Machine-learning estimates, not calculations

Within ML-estimated HSE06, a nearest-neighbor pair of a C_i interstitial and substitutional Ti on the Si sublattice in 4H-SiC is found to have a complex binding energy with E_F at mid-gap of 1.17 eV. Within surrogate HSE06, one Mn atom in an interstitial position adjacent to Cl substituting for N in wurtzite AlN is found to have a binding energy with pair and constituents neutral of 0.75 eV. Within ML-predicted HSE06, a nearest-neighbor pair of an extra, interstitial sodium atom and iron in place of one gallium atom in β-Ga2O3 is found to have a binding energy with the Fermi level at the conduction band's bottom of 0.67 eV. Within estimated HSE06, Ta substituting for Zn paired with Hf occupying one Ga site at nearest-neighbour distance in InGaZnO4 (P2/m) (an ordered alloy) is found to have an association energy for Hf_Ga(+1) + Ta_Zn(+3) → Hf_Ga–Ta_Zn(+4) of -0.65 eV. A complex of Al substituting for Si and a Sn atom occupying a Si site in β-Si3N4 was studied in ML-HSE06, where its binding energy evaluated at mid-gap equals -0.09 eV. Ga substituting for Al adjacent to the B-on-Al substitution in zinc-blende AlAs was studied in surrogate HSE06, where its fixed-charge binding energy (q = 0) equals 0.03 eV. Within ML-predicted HSE06, a single F atom replacing O immediately neighbouring Si substituting for Zr in HfZrO4 (Pc) (an ordered alloy) is found to have a binding energy (positive if they attract) (F_O(+1) + Si_Zr(-2) → F_O–Si_Zr(-1)) of 0.7 eV. Within ML-estimated HSE06, In on Mo's site next to interstitial H in molybdenite (MoS2) (P63/mmc) is found to have a neutral-state association energy of 1.66 eV. The N_S-Ti_W pair in tungstenite (WS2) (P63/mmc) was studied in estimated HSE06, where its energy lowering upon pairing, N_S(0) + Ti_W(0) → N_S–Ti_W(0) equals 0.26 eV. C substituting for O beside an As_Si substitution in hafnon, HfSiO4 was studied in ML-HSE06, where its complex binding energy, As_Si(+1) + C_O(+2) → As_Si–C_O(+3) equals 0.8 eV. A complex of S substituting for N and a W_Ga substitution in wurtzite GaN was studied in ML-predicted HSE06, where its binding energy for E_F pinned at the valence band's top equals -1.85 eV. The As_O substitutional defect in the first coordination shell of a single Ag atom replacing Hf in monoclinic HfO2 was studied in ML-estimated HSE06, where its binding energy for Ag_Hf(-1) + As_O(+5) → Ag_Hf–As_O(+4) equals 4.33 eV. A nearest-neighbor pair of Sb in place of one Al atom and a P_Al substitution in corundum (Al2O3) was studied in ML-estimated HSE06, where its binding energy of the pair in charge state +4 equals -1.55 eV. Within ML-HSE06, a vacancy of Te next to a vacancy of Zn in ZnTe (F-43m) is found to have a binding energy (positive if they attract) (v_Te(+2) + v_Zn(-2) → v_Te–v_Zn(0)) of 1.7 eV. The nearest-neighbour configuration of one Na atom in place of a host La atom and Y at a site normally held by La in hexagonal La2O3 (P-3m1) was studied in ML-predicted HSE06, where its association energy for Na_La(0) + Y_La(0) → Na_La–Y_La(0) equals 0.35 eV. Within surrogate HSE06, a complex of a Ga_Sn substitution and Zr at a Sn site in alpha-SnO (P4/nmm) is found to have a binding energy associated with Ga_Sn(0) + Zr_Sn(0) → Ga_Sn–Zr_Sn(0) of 0.04 eV. The V_O-Cu_i complex in bixbyite Y2O3 was studied in ML-HSE06, where its association energy for v_O(+2) + Cu_i(+2) → v_O–Cu_i(+4) equals -1.02 eV. P at an As site next to a Fe_i interstitial in ZB GaAs was studied in surrogate HSE06, where its complex binding energy, P_As(0) + Fe_i(+1) → P_As–Fe_i(+1) equals 0.08 eV. Within ML-predicted HSE06, Ca on Si's site next to Zn on Si's site in alpha-quartz SiO2 (P3221) is found to have a binding energy (positive if they attract) (Ca_Si(+1) + Zn_Si(+1) → Ca_Si–Zn_Si(+2)) of 2.2 eV. Within ML-HSE06, Ti on C's site next to interstitial H in diamond (C) is found to have a binding energy of the +1 complex of 1.36 eV. Within estimated HSE06, a nearest-neighbor pair of zirconium on the boron site and nitrogen substituting for boron in hexagonal BN is found to have a stabilization energy of the pair in N_B(0) + Zr_B(+1) → N_B–Zr_B(+1) of 1.23 eV. Ga on O's site next to Si on O's site in bixbyite Sc2O3 was studied in ML-estimated HSE06, where its stabilization energy of the pair in Ga_O(0) + Si_O(0) → Ga_O–Si_O(0) equals 2.72 eV. Within ML-predicted HSE06, the Cd-on-Zn substitution directly beside one Cu atom in an interstitial position in zinc-blende ZnS is found to have a charge-neutral pair binding energy of 0.25 eV. One Te atom in place of a host O atom and Ba at a site normally held by Ge on neighbouring sites in quartz-type GeO2 was studied in ML-predicted HSE06, where its complex binding energy for total charge +2 equals 4.7 eV. Within estimated HSE06, Mg on Sn's site next to interstitial H in rutile SnO2 (P42/mnm) is found to have a binding energy (attraction positive) for Mg_Sn(-2) + H_i(+1) → Mg_Sn–H_i(-1) of 1.41 eV. A complex of the Si self-interstitial and vanadium in an interstitial position in diamond cubic Si (No. 227) was studied in ML-estimated DFT-HSE06, where its binding energy (positive if they attract) (between neutral defects) equals 2.46 eV. Cu at a site normally held by Mg paired with N at an interstitial site at nearest-neighbour distance in rock-salt MgO was studied in ML-HSE06, where its charge-neutral pair binding energy equals 0.97 eV. Within surrogate HSE06, the nearest-neighbour pair of substitutional Ag on the Si site and one B atom in place of a host Si atom in Si2N2O (Cmc21) is found to have a binding energy (positive if they attract) (Ag_Si(-2) + B_Si(-1) → Ag_Si–B_Si(-3)) of -0.52 eV. Within ML-HSE06, P on the Si sublattice and Be occupying one Ge site side by side in SiGe, ordered as zinc blende (the real alloy is random) is found to have a binding energy (positive if they attract) (between neutral defects) of 2.02 eV. Be occupying one Ce site next to Sr on the Ce sublattice in fluorite CeO2 was studied in ML-estimated HSE06, where its binding energy associated with Be_Ce(0) + Sr_Ce(-1) → Be_Ce–Sr_Ce(-1) equals 1.26 eV. The Si_W substitutional defect with one Cu atom in an interstitial position as its nearest neighbour in bulk 2H-WSe2 was studied in ML-estimated HSE06, where its binding energy associated with Si_W(-2) + Cu_i(+1) → Si_W–Cu_i(-1) equals 1.14 eV. Pt substituting for Ge directly beside substitutional C on the Ge site in diamond-cubic Ge (Fd-3m) was studied in surrogate HSE06, where its binding energy evaluated at mid-gap equals 0.45 eV.